Properties predicted by machine learning for real and hypothetical materials

We ran ML-r²SCAN+rVV10 on In–La–Sn–O glass (26.8 at.% In, 9.9 at.% La, 2.8 at.% Sn and 60.6 at.% O) (remark: a learned potential made the glass) and found that its formation energy E_f is -2.26 eV/atom.